Estimated by a model fitted to DFT

Q: What does estimated r2SCAN+rVV10 give for P63/mmc Ti(10-11) on I4/mmm In(101)?
A: The work of interfacial separation is 2.8 J m-2.

Task: estimate the estimated r2SCAN+rVV10 result for monoclinic Sr2Ru3O10(10-1) on a cubic TiRu(110) substrate.
Answer: work of interfacial separation 5.2 J m-2

Q: What does estimated r2SCAN+rVV10 give for tetragonal Mo5Si3(110) on a cubic Ca(110) substrate?
A: The work of interfacial separation is 2.3 J m-2.

Q: What does estimated r2SCAN+rVV10 give for cubic PbTiO3(100) on a tetragonal CuInSe2(101) substrate?
A: The work of interfacial separation is 0.6 J m-2.

Q: What does estimated r2SCAN+rVV10 give for P4/mmm CoPt(101) on Pbcn W2C(101)?
A: The work of interfacial separation is 4 J m-2.

Task: estimate the estimated r2SCAN+rVV10 result for hexagonal NbN(10-10) on an orthorhombic BiInO3(110) substrate (remark: this method failed a lab check: work of separation).
Answer: work of interfacial separation 1.1 J m-2

Q: What does estimated r2SCAN+rVV10 give for P6/mmm VB2(10-11) on R-3m NaLuS2(10-14) (remark: this method failed a lab check: work of separation)?
A: The work of interfacial separation is 0.9 J m-2.

Task: estimate the estimated r2SCAN+rVV10 result for F-43m CuI(100) on Fm-3m SnF3(100).
Answer: work of interfacial separation 0.4 J m-2

Task: estimate the estimated r2SCAN+rVV10 result for C15 LuIr2(110) on a hexagonal Ti2InN(0001) substrate.
Answer: work of interfacial separation 5.2 J m-2

Task: estimate the estimated r2SCAN+rVV10 result for α-Pt2Si(101) on a tetragonal WSi2(110) substrate.
Answer: work of interfacial separation 3.5 J m-2

Q: What does estimated r2SCAN+rVV10 give for Ni(111) deposited on Pb-terminated PbTiO3(100) (remark: this method failed a lab check: a work of adhesion's change between two substrates)?
A: The work of separation (WoS) is 1.1 J m-2.

Task: estimate the estimated r2SCAN+rVV10 result for Im-3m Cs(110) on Im-3m Ta(110).
Answer: work of interfacial separation 0.8 J m-2